Calculated results with some random noise added

[approximate HSE06] gallium nitride, C-P pair (C_N–P_N): binding energy (positive means attraction) for Fermi energy at mid-gap = 0.13 eV
[approximate HSE06] quartz (silica) [P3_221, trigonal], P-F pair (P_Si–F_i) (remark: F_i(+1) can rearrange into a lower defect; F_i can rearrange into a lower defect): binding energy (positive means attraction) for Fermi energy at the valence band edge = -0.91 eV
[approximate HSE06] monoclinic HfO2 [P21/c], interstitial N next to interstitial N (remark: N_i can rearrange into a lower defect): binding energy (positive means attraction) for (N_i–N_i)^{0} formed from N_i^{0} + N_i^{0} = 2.92 eV
[approximate HSE06] IGZO [P2/m, monoclinic], Mg-vacancy pair (Mg_Zn–Va_Ga), modeled as an ordered alloy (remark: v_Ga can rearrange into a lower defect): binding energy (positive means attraction) for (Mg_Zn–Va_Ga)^{3-} formed from Mg_Zn^{0} + Va_Ga^{3-} = -0.16 eV